# Properties predicted by machine learning (not simulated directly)

- ThTaGe3 [Fddd]: ML-r2SCAN isochoric specific heat at 298 K 0.192 J/(g K)